Machine-learning estimates, not calculations

compound, functional, remark, result
rosiaite-type PbSb2O6(10-12) with a cubic YH2(110) overlayer, surrogate r2SCAN+rVV10, this method failed a lab check: work of separation, interface separation energy 3.1 J/m²
Rh(001)/Ta-terminated TaN(10−12) (tungsten carbide structure), surrogate r2SCAN+rVV10, "this method has passed no lab check, and failed one on pairs that react", work of interfacial separation per unit area 5.67 J/m²
trigonal MgI2(0001) with a hexagonal NiAs(10-10) overlayer, surrogate r2SCAN+rVV10, this method failed a lab check: work of separation, interface separation energy 0.22 J/m²
cubic ZnTe(111)B with a cubic InP(111)B overlayer, surrogate r2SCAN+rVV10, -, interface separation energy 0.72 J/m²
hexagonal Ru(10-11) with a hexagonal ScTe(10-13) overlayer, surrogate r2SCAN+rVV10, -, interface separation energy 3.21 J/m²
cubic CdS(110) with a cubic Mg3P2(110) overlayer, surrogate r2SCAN+rVV10, -, interface separation energy 1.6 J/m²
Pnma NiSi(001) on P-3m1 La2O3(0001), surrogate r2SCAN+rVV10, this method failed a lab check: work of separation, interface separation energy 1.72 J/m²
face-centered cubic Pt(110) with an orthorhombic NiGe(101) overlayer, surrogate r2SCAN+rVV10, -, interface separation energy 4.05 J/m²
tetragonal ZnCN2(110) with a MAX-phase Zr2InN(0001) overlayer, surrogate r2SCAN+rVV10, this method failed a lab check: work of separation, interface separation energy 2.08 J/m²
tetragonal TaO2(100) with a TiSi2(001) [Fddd] overlayer, surrogate r2SCAN+rVV10, -, interface separation energy 1.93 J/m²
Pm-3m TiRe(111) on Pnma Ca2Ge(100), surrogate r2SCAN+rVV10, this method failed a lab check: work of separation, interface separation energy 2.23 J/m²
I4/mmm TiAl3(001) on I41/amd Sn(110), surrogate r2SCAN+rVV10, -, interface separation energy 2.16 J/m²
Fd-3m LaNi2(111) on F-43m CdSe(111)A, surrogate r2SCAN+rVV10, this method failed a lab check: work of separation, interface separation energy 1.84 J/m²
β-Zr2N2S(0001) with a Fe2P-type Pd2Si(0001) overlayer, surrogate r2SCAN+rVV10, this method failed a lab check: work of separation, interface separation energy 1.84 J/m²
tetragonal FeNi(101) with a hexagonal Ta5N6(0001) overlayer, surrogate r2SCAN+rVV10, -, interface separation energy 3.06 J/m²
trigonal ZrTe2(0001) with an orthorhombic Fe3Al2Si4(001) overlayer, surrogate r2SCAN+rVV10, -, interface separation energy 1.16 J/m²
cubic Hg3S2Cl2(100) with a cubic CaSe(100) overlayer, surrogate r2SCAN+rVV10, -, interface separation energy 0.66 J/m²
cubic BaF2(110) with a tetragonal NbAs(101) overlayer, surrogate r2SCAN+rVV10, this method failed a lab check: work of separation, interface separation energy 0.82 J/m²
Cu(001)/MgSiN2(100) (β-NaFeO2 structure), surrogate r2SCAN+rVV10, this method failed its lab check, work of interfacial separation per unit area 1.92 J/m²
I41/amd YVO4(100) on P63/mmc WS2(0001), surrogate r2SCAN+rVV10, -, interface separation energy 0.27 J/m²
Cmcm ZrSi2(021) on P42/mnm SnO2(100), surrogate r2SCAN+rVV10, this method failed a lab check: work of separation, interface separation energy 2.1 J/m²
trigonal Ti6O(0001) with a cementite-type Cr3C(010) overlayer, surrogate r2SCAN+rVV10, -, interface separation energy 5.89 J/m²
orthorhombic HfSi(001) with an orthorhombic TiGe2(111) overlayer, surrogate r2SCAN+rVV10, -, interface separation energy 2.35 J/m²
Fd-3m La2Zr2O7(110) on F-43m GaN(110), surrogate r2SCAN+rVV10, -, interface separation energy 0.99 J/m²
tetragonal SrMoO4(101) with a scheelite-type SrZnF4(101) overlayer, surrogate r2SCAN+rVV10, -, interface separation energy 1.42 J/m²
bixbyite Ho2O3(110) with a B2 PrCd(110) overlayer, surrogate r2SCAN+rVV10, this method failed a lab check: work of separation, interface separation energy 1.97 J/m²
Cmcm Nb2B3(010) on P63mc AlN(10-10), surrogate r2SCAN+rVV10, this method failed a lab check: work of separation, interface separation energy 2.65 J/m²
tetragonal Zr2Ni(101) with a tetragonal Ta3B2(110) overlayer, surrogate r2SCAN+rVV10, -, interface separation energy 4.98 J/m²
cubic Si(111) with a full-Heusler Co2FeAl(111) overlayer, surrogate r2SCAN+rVV10, this method failed a lab check: work of separation, interface separation energy 4.4 J/m²
P6/mmm BaAg5(10-10) on C2/c Cu6Sn5(001), surrogate r2SCAN+rVV10, -, interface separation energy 1.82 J/m²
Rh(111) on TiO2(110) (brookite structure), surrogate r2SCAN+rVV10, this method failed a lab check: a work of adhesion's change between two substrates, work of interfacial separation per unit area 1.23 J/m²
tetragonal NbAs(103) with a body-centered cubic W(100) overlayer, surrogate r2SCAN+rVV10, -, interface separation energy 3.94 J/m²